Estimates, from a fitted model

Each compound, then its ML-estimated hardness [HV]
Cu<sub>0.48</sub>Cr<sub>0.48</sub>Ba<sub>0.015</sub>Ni<sub>0.029</sub>SbS<sub>0.996</sub> | 383
Sn<sub>2</sub>TeRuPb<sub>2</sub> (I-42d, tetragonal) | 201
Al<sub>2</sub>C<sub>3</sub> | 1101
Na4GeP4Au12 | 226
Sm<sub>2</sub>EuO<sub>4</sub> | 734
Mn<sub>7</sub>GeO<sub>12</sub> | 1026
BiPtHf | 385
FeAlO | 1080
Os<sub>0.89</sub>Pt<sub>0.11</sub> (P6<sub>3</sub>/mmc, hexagonal) | 629
Ni2.4Si0.4Al0.6 | 593
Ir<sub>7</sub>B<sub>3</sub> (P6<sub>3</sub>mc, hexagonal) | 1003
Co<sub>4</sub>GeC<sub>4</sub> | 1149
HfAl<sub>5</sub>CuSi<sub>2</sub>Ni<sub>5</sub> | 1008
NbHoB<sub>4</sub> | 1986
Hf<sub>0.8</sub>Ti<sub>1.2</sub>O<sub>4</sub> | 954
IrSmGe<sub>3</sub> (I4mm, tetragonal) | 382
Ag<sub>0.92</sub>Cu<sub>0.08</sub>Cl | 15.9
Ni<sub>6</sub>TiHf<sub>2</sub>B<sub>5</sub> | 1652
Ta<sub>0.24</sub>Nb<sub>0.76</sub>Co | 1157
CoMgMnSbSi | 656